Estimates, from a fitted model

For each compound: ML-estimated highest phonon frequency ω_max [cm⁻¹]; ML-estimated enthalpy of formation [eV/atom]
Cu2S5 is 490 -0.11
TiFeBi0.92Sm0.08PbO6 is 710 -2.00
Cs$_{2}$YHgB$_{3}$I$_{15}$ is 600 -0.74
Sr$_{2}$CoSmPO$_{3}$ is 580 -2.60
Eu2LuTaO6 is 720 -3.52
TlP (thallium phosphide) is 300 0.00
Cl4O2N6 [P21/c] is 1600 0.12
Lu$_{2}$AlCrO$_{6}$ is 750 -3.40
Ge0.93Sn0.07 [Fd-3m] is 300 -0.01
BaHfF$_{6}$ (barium hexafluorohafnate) [Fm$\bar{3}$m] is 580 -4.14
Ce$_{2}$MnGe$_{3}$ is 260 -0.74
Nd$_{26}$Ru$_{8}$Sn$_{9}$ is 180 -0.60
KSn$_{2}$As$_{2}$ is 220 -0.35
Ba$_{0.7}$Sr$_{0.3}$AlGeH is 1200 -0.58
Rb$_{2}$ZnFe$_{2}$Co$_{2}$O$_{8}$ is 740 -1.65
K$_{0.99}$Rb$_{0.01}$MgBi is 250 -0.57